Estimates for ideal, clean interfaces

ML-predicted r2SCAN+rVV10 gives Ba(110)/TaSi2(10−11) (C40 structure) (remark: this method has passed no lab check, and failed one on pairs that react) a work of separation of 1.99 J/m².
ML-predicted r2SCAN+rVV10 gives P4/mmm CoPt(101) on P213 RuSi(110) (remark: this method failed a lab check: work of separation) a work of separation of 3.7 J/m².
ML-predicted r2SCAN+rVV10 gives the Fe(110) (Im-3m)/CuCrO2(1-102) (R-3m) interface (remark: this method failed a lab check: work of separation) a work of separation of 1.9 J/m².
ML-predicted r2SCAN+rVV10 predicts that the BN(110) (F-43m)/LiOH(001) (P4/nmm) interface has a work of separation of 0.39 J/m².
ML-predicted r2SCAN+rVV10 predicts that Na(110)/MgB2(10−11) (aluminium diboride structure) (remark: this method has passed no lab check, and failed one on pairs that react) has a work of separation of 1.07 J/m².
ML-predicted r2SCAN+rVV10 predicts that Ce(111)/Si-terminated Mo5Si3(110) (W5Si3 structure) (remark: this method has passed no lab check, and failed one on pairs that react) has a work of separation of 3.08 J/m².
ML-predicted r2SCAN+rVV10 predicts that P213 PdGa(110) on Fd-3m C(110) (remark: this method failed a lab check: work of separation) has a work of separation of 3 J/m².
ML-predicted r2SCAN+rVV10 gives Pnma NiSi(001) on I4/mmm CaO2(001) (remark: this method failed a lab check: work of separation) a work of separation of 5.17 J/m².
ML-predicted r2SCAN+rVV10 gives the YSi2(11-20) (P6/mmm)/CrGeTe3(0001) (R-3) interface (remark: this method failed a lab check: work of separation) a work of separation of 0.66 J/m².
ML-predicted r2SCAN+rVV10 gives the RuB2(100) (Pmmn)/Mo(111) (Im-3m) interface a work of separation of 4.82 J/m².
ML-predicted r2SCAN+rVV10 predicts that the Pd3Te2(110) (Cmcm)/InS(010) (Pnnm) interface (remark: this method failed a lab check: work of separation) has a work of separation of 0.9 J/m².
ML-predicted r2SCAN+rVV10 gives Mg(0001)/SrSnO3(001) (orthorhombic perovskite structure) (remark: this method failed a lab check: a work of adhesion's change between two substrates) a work of separation of 2.71 J/m².
ML-predicted r2SCAN+rVV10 gives Sc(0001)/WO3(001) (monoclinic tungsten trioxide structure) (remark: this method failed a lab check: a work of adhesion's change between two substrates) a work of separation of 4.02 J/m².
ML-predicted r2SCAN+rVV10 gives the Cr3C(010) (Pnma)/Te2O5(100) (P21) interface (remark: this method failed a lab check: work of separation) a work of separation of 4.72 J/m².
ML-predicted r2SCAN+rVV10 predicts that the La(0001) (P63/mmc)/ZrW2(111) (Fd-3m) interface has a work of separation of 3.52 J/m².
ML-predicted r2SCAN+rVV10 predicts that the Rh2P(111) (Fm-3m)/NiGe(011) (Pnma) interface has a work of separation of 2.43 J/m².
ML-predicted r2SCAN+rVV10 predicts that the Ba2ZnBi2(110) (Ibam)/PbS(111) (Fm-3m) interface has a work of separation of 0.7 J/m².
ML-predicted r2SCAN+rVV10 predicts that P-3m1 SrMg2Sb2(0001) on P63mc CdS(0001)B has a work of separation of 1.02 J/m².
ML-predicted r2SCAN+rVV10 predicts that Fm-3m NaBr(100) on Immm Sr2PdO3(001) has a work of separation of 0.59 J/m².
ML-predicted r2SCAN+rVV10 gives the TaIr3(100) (Pm-3m)/CdTe(110) (F-43m) interface (remark: this method failed a lab check: work of separation) a work of separation of 2.4 J/m².
ML-predicted r2SCAN+rVV10 gives Ir(111)/Ga-terminated Ti2GaC(0001) (211 MAX structure) (remark: this method has passed no lab check, and failed one on pairs that react) a work of separation of 4.38 J/m².
ML-predicted r2SCAN+rVV10 gives the LuPd(111) (Pm-3m)/Ti3AlC(100) (Pm-3m) interface a work of separation of 2.95 J/m².
ML-predicted r2SCAN+rVV10 gives the Nb(110) (Im-3m)/CoSi2(110) (Fm-3m) interface a work of separation of 4.5 J/m².
ML-predicted r2SCAN+rVV10 gives the Cu3Al(021) (Pmmn)/Mo(110) (Im-3m) interface a work of separation of 3.8 J/m².
ML-predicted r2SCAN+rVV10 gives the GdSb(100) (Fm-3m)/Ir(100) (Fm-3m) interface a work of separation of 3.4 J/m².
ML-predicted r2SCAN+rVV10 gives Y(0001)/CdF2(111) (fluorite structure) (remark: this method failed a lab check: a work of adhesion's change between two substrates) a work of separation of 3.2 J/m².
ML-predicted r2SCAN+rVV10 predicts that the Cu3TaSe4(100) (P-43m)/ZnCr2O4(100) (Fd-3m) interface has a work of separation of 1.25 J/m².
ML-predicted r2SCAN+rVV10 predicts that the Si3Ge(110) (P-4m2) [diamond structure (100)]/WO3(001) (P4/nmm) interface has a work of separation of 1.72 J/m².
ML-predicted r2SCAN+rVV10 gives the Pd(100) (Fm-3m)/Ti2O3(11-20) (R-3c) interface a work of separation of 2.45 J/m².
ML-predicted r2SCAN+rVV10 predicts that Pnma PdSi(011) on R-3m CaCN2(01-12) (remark: this method failed a lab check: work of separation) has a work of separation of 1.05 J/m².
ML-predicted r2SCAN+rVV10 predicts that P213 RuGe(100) on R-3m BaGeF6(01-12) has a work of separation of 0.57 J/m².
ML-predicted r2SCAN+rVV10 predicts that Cmmm Ta5B6(111) on Fm-3m NaCl(110) (remark: this method failed a lab check: work of separation) has a work of separation of 0.65 J/m².